| Crystal | Space group | System | Functional | Remark | Result |
|---|---|---|---|---|---|
| tetragonal SnO₂(101) contacted by tetragonal WB(001), coincidence cell 2 | - | - | ML-r²SCAN+rVV10 with HSE06 band edges | this method failed a lab check | Schottky barrier Φn 0.01 eV |
| Sr(001) on a W-ended W₂B(001) substrate | - | - | ML-r²SCAN+rVV10 | this method failed a lab check | interfacial cleavage energy 1.93 J/m² |
| Lu2VO5 | I-4 | - | ML-DFT-r2SCAN | - | bulk modulus K 155 GPa |
| Y₃Ru₃In | C2/m | - | ML-DFT-r2SCAN | - | bulk modulus K 103 GPa |
| Hf₅As₃ | P6₃/mcm | - | ML-DFT-r2SCAN | - | bulk modulus K 147 GPa |
| 54.4SiO₂·26.6La₂O₃·19ZrO₂ glass | - | - | ML-DFT-r2SCAN | a learned potential made the glass | DC dielectric constant 15.0 |
| Pm-3m RuAl(100) on Pm-3m TmAu(110), fit 3 | - | - | ML-r²SCAN+rVV10 | this method failed a lab check | work of separation (WoS) 4.30 J/m² |
| Dy2Mg6Cd2O11 | P-1 | - | ML-DFT-r2SCAN | - | static dielectric constant κ 17.2 |
| La₂Ag₃InGa₄ | P4̄ | - | ML-DFT-r2SCAN | - | ωp 4.54 eV |
| ScIn2GaTe6 | Ima2 | Re on Ga's site | an ML model of the study of a defect (r²SCAN+rVV10, against HSE06's band edges) | further charges may be stable | ΔHf of the defect at EF = E_VBM + Eg/2 in its most favorable growth limit 1.88 eV |
| α-CdP₂(010)/tetragonal Zr₃GeO₈(001) interface | - | - | ML-r²SCAN+rVV10 | this method failed a lab check | work of separation (WoS) 0.64 J/m² |
| Ge/Si₀.₁₅₆₂₅Ge₀.₈₄₃₇₅ heterojunction, (110) orientation, at the in-plane lattice constant of Si₀.₂₅Ge₀.₇₅ | - | - | ML-HSE06 with spin–orbit coupling | this method failed a lab check | valence band discontinuity ΔEv (positive if higher in Ge) 0.17 eV |
| Bi₂O₂(SeO₃) | Aem2 | Ge on the O site (Ge_O) | ML-DFT-HSE06 | further charges may be stable | (0/−1) acceptor level above the valence band 2.49 eV |
| Sr₃HoRu₂O₉ | P6₃/mmc | - | ML-DFT-r2SCAN | - | bulk modulus K 141 GPa |
| TiCuZn₁₁ | C2/m | - | ML-DFT-r2SCAN | - | electron-phonon resistivity at 300 K 19.1 μΩ cm |
| Ge₂₅Si₁₃Te₅₀Se₁₂ glass | - | - | ML-r²SCAN+D3 | a learned potential made the glass | predicted Eg (without band tails) 1.13 eV |